Calculated results with some random noise added

cubic Sc2O3 (Ia-3), N_O-N_O pair
functional: approximate HSE06
transition level above valence band (+3/+2): 1.56 eV

ZrSiO4 (I41/amd), complex of a vacant oxygen site and a H_i interstitial
functional: approximate HSE06
(-1/-2) level measured from the valence band maximum: 5.51 eV

hafnon, HfSiO4, V_Hf-H_i complex
functional: approximate HSE06
remark: the host may rearrange around v_Hf–H_i(+2); the host may rearrange around v_Hf–H_i(+1)
(+2/+1) level measured from the valence band maximum: 0.77 eV

3C-SiC (F-43m), B_C-O_C pair
functional: approximate HSE06
binding energy (attraction positive) for B_C(-1) + O_C(+2) → B_C–O_C(+1): 1.29 eV

HfO2 (P21/c), Ta_Hf bound to a nearest-neighbour Hf vacancy, q = -3, monoclinic
functional: approximate r2SCAN
rate-limiting migration barrier (along [0 0 1]): 3.5 eV

wurtzite AlN, Ge in place of one Al atom paired with a Sc atom occupying an Al site
functional: approximate HSE06
complex binding energy with E_F at mid-gap: 0.13 eV

diamond, Al_C substitutional defect with Si on the C sublattice as its nearest neighbour
functional: approximate HSE06
binding energy with the Fermi level at mid-gap: -3.17 eV

ZrO2, Mg_Zr bound to a nearest-neighbour Zr vacancy carrying total charge -6, monoclinic
functional: approximate r2SCAN
remark: The guest and the vacancy have formal charges of one sign, so they may repel, and be kept together only by the definition
diffusion barrier (along [0 0 1]): 2.29 eV

α-quartz SiO2, Ge on Si's site next to interstitial Na
functional: approximate HSE06
E_B (neutral): 1.86 eV

InGaZnO4 (P2/m), complex of an interstitial O atom and Sn on the In sublattice at nearest-neighbour separation, an ordered alloy
functional: approximate HSE06
binding energy (Fermi level at the valence band's top): -0.9 eV

LiTaO3 (R3c), mobile interstitial Ar with charge 0, rhombohedral
functional: approximate HSE06
diffusion barrier (in all three dimensions): 2.35 eV

α-Al2O3, nearest-neighbour configuration of a vacant O site and a single Mg atom replacing Al
functional: approximate HSE06
charge-conserving binding energy for Mg_Al(-1) + v_O(+1) → Mg_Al–v_O(0): 0.5 eV

Hf0.5Zr0.5O2 in hafnia's polar orthorhombic form, with Hf and Zr in alternate (001) planes, nearest-neighbour configuration of a vacant O site and the Y-on-Hf substitution
functional: approximate HSE06
binding energy of the neutral pair: 3.69 eV

wurtzite GaN, As on N's site next to a vacancy of N
functional: approximate HSE06
(0/-1) level measured from the valence band maximum: 2.51 eV

MoS2, Si atom at an interstitial site in the 0 charge state, bulk 2H
functional: approximate r2SCAN
migration energy (within the (0 0 1) plane): 1.14 eV

wurtzite ZnO, S on O's site next to Sn on Zn's site
functional: approximate HSE06
charge-neutral pair binding energy: -0.04 eV

A-type La2O3, single Ge atom replacing La immediately neighbouring the H interstitial
functional: approximate HSE06
remark: the host may rearrange around Ge_La–H_i(0)
+2/0 level below the conduction band minimum: 1.65 eV

antiferrodistortive SrTiO3, nearest-neighbour configuration of the Al-on-Ti substitution and a vacant Sr site
functional: approximate HSE06
remark: sensitive to the host's soft mode; the perfect host can distort, which the reference lacks
binding energy (positive if they attract) (Fermi level at mid-gap): 0.11 eV

Ge (Fd-3m), Sb migration by the interstitial mechanism, diamond-cubic, charge +1
functional: approximate r2SCAN
migration barrier (in all three dimensions): 1.41 eV

anatase TiO2 (I41/amd), Y on Ti's site
functional: approximate HSE06
remark: the host may rearrange around Y_Ti(+1)
transition level above valence band (+1/0): 0.43 eV

BN, diffusing Ge interstitials, q = +2, hexagonal
functional: approximate r2SCAN
diffusion barrier (within the (0 0 1) plane): 0.77 eV

beta-Si3N4, P on Si's site next to Ti on Si's site
functional: approximate HSE06
binding energy with the Fermi level at mid-gap: 0.39 eV

zinc-blende AlAs (F-43m), substitutional Be on the Al sublattice paired with a Be_Al substitution
functional: approximate HSE06
energy gain upon Be_Al(-1) + Be_Al(-1) → Be_Al–Be_Al(-2): -0.13 eV

litharge-type SnO, +1 state of Br on interstitial sites
functional: approximate r2SCAN
rate-limiting migration barrier (within the (0 0 1) plane): 0.62 eV

zinc-blende CdTe, P on Te's site next to a vacancy of Cd
functional: approximate HSE06
remark: P_Te–v_Cd(+3) can rearrange into a lower defect; the host may rearrange around P_Te–v_Cd(+1); P_Te–v_Cd can rearrange into a lower defect
+3/+1 charge-state transition energy above the VBM: 0.48 eV

B1 MgO, N_O-Na_Mg complex
functional: approximate HSE06
binding energy (positive if they attract) (N_O(+1) + Na_Mg(-1) → N_O–Na_Mg(0)): 0.71 eV

Y2O3, Al on the Y site paired with a Y vacancy carrying total charge -3, bixbyite
functional: approximate HSE06
long-range migration barrier (in all three dimensions): 1.72 eV

silicon, Pt on Si's site next to interstitial Li
functional: approximate HSE06
(0/-1) level measured from the valence band maximum: 1.48 eV

β-Ga2O3, Mg on the Ga site next to a missing Ga atom
functional: approximate HSE06
remark: Mg_Ga–v_Ga(0) can rearrange into a lower defect; Mg_Ga–v_Ga can rearrange into a lower defect; v_Ga can rearrange into a lower defect
binding energy, neutral complex from neutral partners: 1.08 eV

zinc-blende GaAs, Mg-on-Ga substitution with Si on the As sublattice as its nearest neighbour
functional: approximate HSE06
binding energy (positive if they attract) (Mg_Ga(-1) + Si_As(-1) + 2 h⁺ → Mg_Ga–Si_As(0)): 0.19 eV